Estimated by a model fitted to DFT

ML-predicted r2SCAN+rVV10 gives hexagonal PdTe(0001) grown on hexagonal Ru(101̄0) a work of separation (WoS) of 3.24 J m⁻².